Estimated by a model fitted to DFT

According to ML-estimated r2SCAN+rVV10, Ta(110) on TiC(001) (rock salt structure) (remark: this method has passed no lab check, and failed one on pairs that react) has a work of separation of 4.17 J/m².

At the ML-estimated r2SCAN+rVV10 level, a Sn(110)/CaGa2As2(10-14) junction (remark: this method failed a lab check: work of separation) shows a work of separation of 0.8 J/m².

According to ML-estimated r2SCAN+rVV10, a MgPd(110)/BaSrTi2O6(100) [perovskite (110)] junction (remark: this method failed a lab check: work of separation) has a work of separation of 1.52 J/m².

According to ML-estimated r2SCAN+rVV10, a LaCu2(10-10)/Na(110) junction has a work of separation of 1.23 J/m².

According to ML-estimated r2SCAN+rVV10, a NiSb(0001)/cubic ZnS(110) junction (remark: this method failed a lab check: work of separation) has a work of separation of 1.46 J/m².

At the ML-estimated r2SCAN+rVV10 level, a Ta3Al2C(100)/ScNi2(110) junction shows a work of separation of 4.44 J/m².

At the ML-estimated r2SCAN+rVV10 level, a Zn(0001)/Ir4Si5(001) junction shows a work of separation of 2.23 J/m².

At the ML-estimated r2SCAN+rVV10 level, a Hf3AlN(021)/Cu3Al(100) junction shows a work of separation of 3.52 J/m².

At the ML-estimated r2SCAN+rVV10 level, a ScGe(010)/Hf5Ge3(10-10) junction shows a work of separation of 2.78 J/m².

According to ML-estimated r2SCAN+rVV10, an Y4C5(010)/BeS(110) junction (remark: this method failed a lab check: work of separation) has a work of separation of 1.36 J/m².

At the ML-estimated r2SCAN+rVV10 level, a FeB(110)/Ba3P4(110) junction (remark: this method failed a lab check: work of separation) shows a work of separation of 1.33 J/m².

According to ML-estimated r2SCAN+rVV10, a Sn(100) coating on Bi2O3(−101) (remark: this method failed a lab check: a work of adhesion's change between two substrates) has a work of separation of 0.6 J/m².

According to ML-estimated r2SCAN+rVV10, a tetragonal MoO2(100)/IrF3(0001) junction (remark: this method failed a lab check: work of separation) has a work of separation of 1.43 J/m².

At the ML-estimated r2SCAN+rVV10 level, a SrMg(100)/PbZrO3(001) junction (remark: this method failed a lab check: work of separation) shows a work of separation of 2.05 J/m².

At the ML-estimated r2SCAN+rVV10 level, Pm-3m ZrIr3(100) on Fm-3m Na2S(111) (remark: this method failed a lab check: work of separation) shows a work of separation of 0.79 J/m².

According to ML-estimated r2SCAN+rVV10, a Mn2Au(001)/NiSi(011) junction has a work of separation of 3.3 J/m².

According to ML-estimated r2SCAN+rVV10, a Ta3B2(100)/SnO2(110) junction (remark: this method failed a lab check: work of separation) has a work of separation of 3.27 J/m².

According to ML-estimated r2SCAN+rVV10, a ZrTe(11-20)/LaCd(110) junction has a work of separation of 1.54 J/m².

At the ML-estimated r2SCAN+rVV10 level, a Ba2CaWO6(001)/rhombohedral CuAlO2(01-12) junction shows a work of separation of 1.58 J/m².

According to ML-estimated r2SCAN+rVV10, a ZrSiS(001)/LiRhO2(10-14) junction (remark: this method failed a lab check: work of separation) has a work of separation of 0.81 J/m².

According to ML-estimated r2SCAN+rVV10, a Cr(110)/Pd7Se2(10-1) junction has a work of separation of 3.81 J/m².

According to ML-estimated r2SCAN+rVV10, a LaOCl(001)/InGaP2(001) [zincblende (100)] junction has a work of separation of 0.46 J/m².

At the ML-estimated r2SCAN+rVV10 level, Cmcm CaAg(001) on Pm-3n V3Ge(110) shows a work of separation of 2.32 J/m².

According to ML-estimated r2SCAN+rVV10, a Nb21S8(100)/HfH2(101) junction has a work of separation of 2.62 J/m².

At the ML-estimated r2SCAN+rVV10 level, an AgInTe2(001)/CaBr2(010) junction shows a work of separation of 0.38 J/m².

According to ML-estimated r2SCAN+rVV10, an Ag(110)/Nb2C(100) junction has a work of separation of 2.68 J/m².

At the ML-estimated r2SCAN+rVV10 level, a hexagonal MoTe2(0001)/KAuO2(010) junction shows a work of separation of 0.19 J/m².

At the ML-estimated r2SCAN+rVV10 level, Fm-3m NbC(100) on Im-3m Nb(110) shows a work of separation of 3.98 J/m².

At the ML-estimated r2SCAN+rVV10 level, an Y2C(0001)/RhTe(10-11) junction shows a work of separation of 2.84 J/m².

According to ML-estimated r2SCAN+rVV10, Sr(001) on TiSi2(010) (C49 structure) (remark: this method has passed no lab check, and failed one on pairs that react) has a work of separation of 1.67 J/m².

According to ML-estimated r2SCAN+rVV10, a Th(111)/SmRh(110) junction has a work of separation of 2.66 J/m².

According to ML-estimated r2SCAN+rVV10, an AuBr(001)/Pb2ZrTiO6(110) [perovskite (100)] junction has a work of separation of 0.35 J/m².